Machine-learning estimates for possibly hypothetical materials (not calculations).

Within ML-r2SCAN meta-GGA, Ag₃In₃Zn₂MgF₁₈ (space group P3̄1c, #163) is found to have a bulk modulus B of 55 GPa.
Within ML-r²SCAN+rVV10, Se₁₄H₁₅ClO₂Cr (space group P1̄, #2) is found to have an effective mass (holes) of 6 m0.
Within ML-HSE06 hybrid DFT, Ra₂Si₂Se₅(SeH)₂·H₂Se (space group Fdd2, #43) is found to have a predicted band gap E_g of 3.4 eV.
ordered Mg₀.₅Zn₀.₅S (space group P3m1, #156) was studied in ML-r²SCAN+rVV10, where its CBM effective mass equals 0.24 m0.
Within ML-HSE06+SOC, In0.125Ga0.875As0.125Sb0.875/GaP0.125Sb0.875 on In0.125Ga0.875Sb(001) (remark: this method failed a lab check) is found to have a conduction band step from In₀.₁₂₅Ga₀.₈₇₅As₀.₁₂₅Sb₀.₈₇₅ to GaP₀.₁₂₅Sb₀.₈₇₅ of 0.1 eV.
monolayer WSi2N4 on Ru(10-11) was studied in ML-r²SCAN+rVV10, where its work of adhesion W_adh for rigid separation equals 0.6 J/m^2.
Ce₂SrPN₅ (space group I4/mcm, #140) was studied in ML-r2SCAN meta-GGA, where its ε_∞ (r2SCAN) equals 11.
GdB2 on O-terminated diamond(111) was studied in ML-r²SCAN with HSE06 band edges (remark: this method failed a lab check; 4f levels left out), where its electron barrier height equals 3.3 eV.